Task: estimate the ML-DFT-r2SCAN result for Ba5Ta4O14 (C2/m).
Answer: maximum Drude plasma frequency 3.04 eV

Q: What does ML-DFT-r2SCAN give for Sn2Mo3ZrC2 (P3m1)?
A: The maximum Drude plasma frequency is 5.43 eV.

Q: What does ML-DFT-r2SCAN give for AlIn4CuNiAu (Amm2)?
A: The maximum Drude plasma frequency is 6.65 eV.

Task: estimate the ML-DFT-r2SCAN result for Al9Ru3Hf2 (Cmcm).
Answer: maximum Drude plasma frequency 2.53 eV